# Surrogate-model predictions

Crystal  Space group  Functional  Result
AlCrFeO6  P4_2nm, #102  ML-r2SCAN+U  hole mass (in the ab plane) 1.58 m_e
CsNaS2Tl2  P-3m1, #164  ML-r2SCAN+rVV10  distance to the next valence band 0.550 eV
H4Li3Mn  Pbcn, #60  ML-DFT-r2SCAN  electron density of states mass 2.63 m_e
Co2La5Mg  Immm, #71  ML-DFT-r2SCAN  interband ε2 (2 eV) 19.5
AsAuS4Tl2  I-42m, #121  ML-DFT-r2SCAN  strongest infrared line's intensity 890 km/mol
Ga3N3Nb4Ta2  Imm2, #44  ML-DFT-r2SCAN  resistivity times mean free path 19.7 ×10⁻¹⁶ Ω m²
Ag7Ba2Cu9Mg5  C2/c, #15  ML-DFT-r2SCAN  density 6.85 g/cm³
CuIn3LaY6  Amm2, #38  ML-DFT-r2SCAN  mean field temperature 90 K